Predictions of a model fitted to DFT for known or invented materials:

According to ML-r2SCAN meta-GGA, crystalline W3Ru on amorphous SiO2 (remark: a learned potential made the glass; this method failed a lab check) has an effective workfunction Φ_eff of 4.45 eV.

According to ML-r2SCAN meta-GGA, the amorphous ZrO2–crystalline V3Zr interface, with 4.5 interfacial O atoms per nm² (remark: a learned potential made the glass; this method failed a lab check) has an effective workfunction Φ_eff of 3.55 eV.

At the ML-r2SCAN meta-GGA level, the amorphous HfO2–NbSc interface (remark: a learned potential made the glass; this method failed a lab check) shows an effective workfunction Φ_eff of 3.39 eV.

At the ML-r2SCAN meta-GGA level, crystalline Zr3AlN4 on amorphous Al2O3 (remark: a learned potential made the glass; this method failed a lab check) shows an effective workfunction Φ_eff of 3.95 eV.

At the ML-r2SCAN meta-GGA level, the amorphous ZrO2–CrFe interface, with 4.5 interfacial O atoms per nm² (remark: a learned potential made the glass; this method failed a lab check) shows an effective workfunction Φ_eff of 4.40 eV.

At the ML-r2SCAN meta-GGA level, the amorphous ZrO2–crystalline Os3SnN4 interface, with 4.5 interfacial O atoms per nm² (remark: a learned potential made the glass; this method failed a lab check) shows an effective workfunction Φ_eff of 4.84 eV.

According to ML-r2SCAN meta-GGA, Au3Nb on amorphous Al2O3 (remark: a learned potential made the glass; this method failed a lab check) has an effective workfunction Φ_eff of 4.68 eV.

According to ML-r2SCAN meta-GGA, the amorphous ZrO2–CoRe interface (remark: a learned potential made the glass; this method failed a lab check) has an effective workfunction Φ_eff of 4.38 eV.

At the ML-r2SCAN meta-GGA level, the amorphous ZrO2–crystalline Ni3Pt interface, with 2 interfacial O atoms per nm² (remark: a learned potential made the glass; this method failed a lab check) shows an effective workfunction Φ_eff of 5.01 eV.

At the ML-r2SCAN meta-GGA level, the amorphous HfSiO4–crystalline TaZr interface (remark: a learned potential made the glass; this method failed a lab check) shows an effective workfunction Φ_eff of 3.98 eV.

At the ML-r2SCAN meta-GGA level, crystalline Hf3Al on amorphous HfO2 (remark: a learned potential made the glass; this method failed a lab check) shows an effective workfunction Φ_eff of 3.56 eV.

At the ML-r2SCAN meta-GGA level, the amorphous HfSiO4–Be3Cu interface (remark: a learned potential made the glass; this method failed a lab check) shows an effective workfunction Φ_eff of 3.95 eV.

At the ML-r2SCAN meta-GGA level, Hf3Sn on amorphous SiO2 (remark: a learned potential made the glass; this method failed a lab check) shows an effective workfunction Φ_eff of 4.04 eV.

According to ML-r2SCAN meta-GGA, the amorphous ZrO2–crystalline Ta3ZrTi4 interface, with 4.5 interfacial O atoms per nm² (remark: a learned potential made the glass; this method failed a lab check) has an effective workfunction Φ_eff of 3.66 eV.

According to ML-r2SCAN meta-GGA, ReTc on amorphous HfO2 (remark: a learned potential made the glass; this method failed a lab check) has an effective workfunction Φ_eff of 4.08 eV.

At the ML-r2SCAN meta-GGA level, SbTl on amorphous SiO2 (remark: a learned potential made the glass; this method failed a lab check) shows an effective workfunction Φ_eff of 3.79 eV.

At the ML-r2SCAN meta-GGA level, the amorphous HfO2–largely disordered TiTl interface, with 2 interfacial O atoms per nm² (remark: a learned potential made the glass; this method failed a lab check) shows an effective workfunction Φ_eff of 3.74 eV.

According to ML-r2SCAN meta-GGA, the amorphous HfSiO4–Lu3Si interface (remark: a learned potential made the glass; this method failed a lab check) has an effective workfunction Φ_eff of 3.68 eV.

At the ML-r2SCAN meta-GGA level, the amorphous HfO2–crystalline Ti3Al interface (remark: a learned potential made the glass; this method failed a lab check) shows an effective workfunction Φ_eff of 3.66 eV.

According to ML-r2SCAN meta-GGA, the amorphous ZrO2–Os3V interface (remark: a learned potential made the glass; this method failed a lab check) has an effective workfunction Φ_eff of 4.37 eV.

At the ML-r2SCAN meta-GGA level, Zr3Fe on amorphous SiO2 (remark: a learned potential made the glass; this method failed a lab check) shows an effective workfunction Φ_eff of 3.58 eV.

At the ML-r2SCAN meta-GGA level, the amorphous HfO2–Pb3Mn interface (remark: a learned potential made the glass; this method failed a lab check) shows an effective workfunction Φ_eff of 4.13 eV.

At the ML-r2SCAN meta-GGA level, the amorphous HfO2–Zr3Be interface (remark: a learned potential made the glass; this method failed a lab check) shows an effective workfunction Φ_eff of 3.51 eV.

According to ML-r2SCAN meta-GGA, the amorphous Al2O3–largely disordered SrPt interface, with 7 interfacial O atoms per nm² (remark: a learned potential made the glass; this method failed a lab check) has an effective workfunction Φ_eff of 3.80 eV.

At the ML-r2SCAN meta-GGA level, the amorphous Al2O3–largely disordered Zr3Rh interface (remark: a learned potential made the glass; this method failed a lab check) shows an effective workfunction Φ_eff of 3.62 eV.

According to ML-r2SCAN meta-GGA, the amorphous ZrO2–crystalline Ti3ScN4 interface (remark: a learned potential made the glass; this method failed a lab check) has an effective workfunction Φ_eff of 3.63 eV.

According to ML-r2SCAN meta-GGA, the amorphous HfSiO4–Ti3Si interface (remark: a learned potential made the glass; this method failed a lab check) has an effective workfunction Φ_eff of 3.96 eV.

According to ML-r2SCAN meta-GGA, the amorphous SiO2–Bi3Sr interface (remark: a learned potential made the glass; this method failed a lab check) has an effective workfunction Φ_eff of 3.32 eV.

According to ML-r2SCAN meta-GGA, Bi3Ru on amorphous Al2O3 (remark: a learned potential made the glass; this method failed a lab check) has an effective workfunction Φ_eff of 4.23 eV.

At the ML-r2SCAN meta-GGA level, the amorphous HfO2–largely disordered PtTi interface (remark: a learned potential made the glass; this method failed a lab check) shows an effective workfunction Φ_eff of 3.86 eV.

According to ML-r2SCAN meta-GGA, FeSi3 on amorphous HfSiO4 with 7 O/nm² between them (remark: a learned potential made the glass; this method failed a lab check) has an effective workfunction Φ_eff of 4.48 eV.

At the ML-r2SCAN meta-GGA level, Nb3Be on amorphous HfO2 (remark: a learned potential made the glass; this method failed a lab check) shows an effective workfunction Φ_eff of 3.75 eV.